41Al<sub>2</sub>O<sub>3</sub>–29.9Ta<sub>2</sub>O<sub>5</sub>–29.1HfO<sub>2</sub> glass (mol%) | ML-r2SCAN with HSE06's shift (remark: a learned potential made the glass; this method failed a lab check) | estimated Tauc gap: 4.95 eV
Ta<sub>24</sub>Te<sub>69</sub>Se<sub>7</sub> glass | ML-r2SCAN with HSE06's shift (remark: a learned potential made the glass; this method failed a lab check) | estimated Tauc gap: 1.08 eV
amorphous Al52Co48 oxide | ML-r2SCAN with HSE06's shift (remark: a learned potential made the glass; this method failed a lab check) | estimated Tauc gap: 4.05 eV
41.2La<sub>2</sub>O<sub>3</sub>–26.9Al<sub>2</sub>O<sub>3</sub>–31.9BaO glass (mol%) | ML-r2SCAN with HSE06's shift (remark: a learned potential made the glass; this method failed a lab check) | estimated Tauc gap: 5.13 eV
Ge<sub>43</sub>As<sub>35</sub>Se<sub>22</sub> glass | ML-r2SCAN with HSE06's shift (remark: a learned potential made the glass; this method failed a lab check) | estimated Tauc gap: 0.57 eV
42HfO<sub>2</sub>–40MgO–18SiO<sub>2</sub> glass (mol%) | ML-r2SCAN with HSE06's shift (remark: a learned potential made the glass; this method failed a lab check) | estimated Tauc gap: 5.80 eV
In<sub>17</sub>Sb<sub>48</sub>Se<sub>35</sub> glass | ML-r2SCAN with HSE06's shift (remark: a learned potential made the glass; this method failed a lab check) | estimated Tauc gap: 0.35 eV
57.1HfO<sub>2</sub>–25.7Al<sub>2</sub>O<sub>3</sub>–17.1Bi<sub>2</sub>O<sub>3</sub> glass (mol%) | ML-r2SCAN with HSE06's shift (remark: a learned potential made the glass; this method failed a lab check) | estimated Tauc gap: 4.09 eV